gallium-germanium-arsenic-antimony-sulfur glass (12 at.% Ga, 8 at.% Ge, 16 at.% As, 36 at.% Sb and 28 at.% S)
functional: ML-hybrid DFT (HSE06)
remark: a learned potential made the glass
predicted Eg excluding tail states: 1.59 eV

InAsP (68.75% P)/Al₀.₁₂₅Ga₀.₈₇₅As₀.₇₅P₀.₂₅ heterojunction on a (001) GaAs substrate
functional: ML-HSE06+SOC
remark: this method failed a lab check
ΔEv (InAs₀.₃₁₂₅P₀.₆₈₇₅ relative to Al₀.₁₂₅Ga₀.₈₇₅As₀.₇₅P₀.₂₅): 0.09 eV

bilayer TaCoS₃
functional: ML-r2SCAN+rVV10
remark: this method failed a lab check
work of separation W_sep: 0.331 J/m2

NbP(103)/BaTe(100)
functional: ML-r2SCAN+rVV10
remark: this method failed a lab check
W_sep: 0.73 J/m2

TaN(101̄0) [P6̄m2]/Ga₂AsP(100) [zincblende (110)]
functional: ML-r2SCAN+rVV10
remark: this method failed a lab check
W_sep: 0.66 J/m2

Hf2TaGe2 (P4/mbm), (301) surface
functional: ML-DFT (r2SCAN)
WF: 4.07 eV

Ca₃SnO₈ (P1, no. 1)
functional: ML-GW (G0W0 from r2SCAN)
predicted electronic band gap: 5.67 eV

LiGeSeS (P2₁/c, no. 14), native S interstitial, growth conditions most conducive to defect formation
functional: ML-r2SCAN with HSE06 band edges
remark: further charges may be stable
E_form (EF at midgap): 1.20 eV

La2FeTi10 (I4/mmm)
functional: ML-DFT (r2SCAN)
bulk resistivity at room temperature: 143 μΩ-cm

(1 0 0) TcNaO₃ surface (Pn3̄, no. 201)
functional: ML-DFT (r2SCAN)
WF: 3.98 eV

SnNiP₃ (Cc, no. 9)
functional: ML-DFT (r2SCAN)
bulk modulus B: 90 GPa

Cr(110) contact to single-layer Bi₂Se₃
functional: ML-r2SCAN+rVV10
unrelaxed work of separation W_sep: 5.02 J/m2

NaPdO(VO4) (P-1)
functional: ML-DFT (r2SCAN)
remark: without LO-TO splitting
top zone-centre optical mode: 928 cm^-1

In(101) deposited on Sr-terminated SrZrO₃(010)
functional: ML-r2SCAN+rVV10 with HSE06 band edges
n-type Schottky barrier height: 1.55 eV

(1 0 0) InAgS₂ surface (Fd3̄m, no. 227)
functional: ML-r2SCAN+rVV10
ionization potential: 5.27 eV

TiPtGe(110) on a Ta₂O₅(100) substrate
functional: ML-r2SCAN+rVV10 with HSE06 band edges
ΔEv (TiPtGe relative to Ta₂O₅): 3.67 eV